Estimated by a model fitted to DFT

With ML-predicted r2SCAN+rVV10, we obtain for tetragonal SrGa4(101) on a rhombohedral ZnSnF6(01-12) substrate (remark: this method failed a lab check: work of separation) a work per unit area to separate the interface into two free surfaces of 1.42 J m-2.